formula & space group & system & theory & ionization potential [eV] \\
\hline
In₇YO₁₂(14-50) surface & R-3 & from the bulk band edges & ML-r2SCAN meta-GGA & 6.56 \\